ML-r²SCAN+rVV10 gives triclinic Ba3Fe2As3Rh3Au5 (space group P-1) a predicted E_gap of 0.0 eV.

ML-r²SCAN+rVV10 gives monoclinic C12H20F2O2S (space group P21) a hole effective mass mh* of 15 m₀.